Surrogate-model predictions for known or invented materials

When the Zn2ScSbO6 (2-1-13) surface (space group R3) is calculated with ML-r²SCAN+rVV10, the ionization potential is 6.52 eV.